Estimates for ideal, clean interfaces

When the α-Ga(100)/orthorhombic Fe3C(010) interface is calculated with ML-r2SCAN+rVV10, the work of separation is 3.16 J/m².

When the cubic TaIr3(111)/cubic ScPt(110) interface is calculated with ML-r2SCAN+rVV10, the work of separation is 4.02 J/m².

We ran ML-r2SCAN+rVV10 on an Ir(111)/ε-TaN-type TaN(10−11) stack (remark: this method has passed no lab check, and failed one on pairs that react) and found that its work of separation is 3.82 J/m².

When the B2 NdCd(100)/hexagonal MgTe(10-10) interface is calculated with ML-r2SCAN+rVV10 (remark: this method failed a lab check: work of separation), the work of separation is 1.08 J/m².

We ran ML-r2SCAN+rVV10 on P63/mmc LiO(11-20) on Fm-3m RbCl(110) and found that its work of separation is 0.52 J/m².

We ran ML-r2SCAN+rVV10 on the hexagonal Zr5Ge3(10-10)/rhombohedral PdCoO2(0001) interface and found that its work of separation is 5.61 J/m².

When a Re(0001)/Ni2Si(100) stack is calculated with ML-r2SCAN+rVV10 (remark: this method has passed no lab check, and failed one on pairs that react), the work of separation is 4.44 J/m².

We ran ML-r2SCAN+rVV10 on the cubic LaNi2(110)/orthorhombic perovskite GdGaO3(100) interface (remark: this method failed a lab check: work of separation) and found that its work of separation is 2.21 J/m².

We ran ML-r2SCAN+rVV10 on the orthorhombic Cr3C2(101)/3C-Ag(110) interface and found that its work of separation is 2.32 J/m².

We ran ML-r2SCAN+rVV10 on the orthorhombic Ge2ON2(110)/columbite-type MgNb2O6(100) interface and found that its work of separation is 1.71 J/m².

We ran ML-r2SCAN+rVV10 on P-3m1 PdTe2(0001) on R-3m Ti5Al2C3(0001) and found that its work of separation is 3.13 J/m².

We ran ML-r2SCAN+rVV10 on the hexagonal ZrB2(11-20)/cubic CaS(100) interface (remark: this method failed a lab check: work of separation) and found that its work of separation is 1.05 J/m².

We ran ML-r2SCAN+rVV10 on the tetragonal ZrAl3(101)/hexagonal Nb3Se4(10-10) interface and found that its work of separation is 1.79 J/m².

When the α-Co2Si(100)/cubic Cu3NbS4(110) interface is calculated with ML-r2SCAN+rVV10 (remark: this method failed a lab check: work of separation), the work of separation is 1.71 J/m².

We ran ML-r2SCAN+rVV10 on Fm-3m ErAs(100) on I4/mcm V5Si3(100) and found that its work of separation is 2.48 J/m².

We ran ML-r2SCAN+rVV10 on the TiSi2(021) (Cmcm)/monoclinic Ni3Sn4(20-1) interface and found that its work of separation is 2.67 J/m².

When Fm-3m Pd(111) on Pm-3m YPd3(111) is calculated with ML-r2SCAN+rVV10, the work of separation is 3.49 J/m².

When the CsCl-type YAg(111)/rhombohedral Zr3O(0001) interface is calculated with ML-r2SCAN+rVV10, the work of separation is 2.78 J/m².

We ran ML-r2SCAN+rVV10 on the inverse perovskite Ti3InN(111)/face-centered cubic Ac(111) interface and found that its work of separation is 2.3 J/m².

We ran ML-r2SCAN+rVV10 on Sb(0001) on HfO2(110) (polar orthorhombic hafnia structure) (remark: this method failed a lab check: a work of adhesion's change between two substrates) and found that its work of separation is 0.58 J/m².

When the HfO2(011) (Pbca)/orthorhombic TlF(100) interface is calculated with ML-r2SCAN+rVV10, the work of separation is 0.64 J/m².

When the cubic NbO(100)/hexagonal WN(0001) interface is calculated with ML-r2SCAN+rVV10, the work of separation is 5.34 J/m².

When a La(111)/ZrSi(111) stack is calculated with ML-r2SCAN+rVV10 (remark: this method has passed no lab check, and failed one on pairs that react), the work of separation is 2.35 J/m².

When Im-3m Ta(110) on Pnma SrH2(100) is calculated with ML-r2SCAN+rVV10 (remark: this method failed a lab check: work of separation), the work of separation is 1.8 J/m².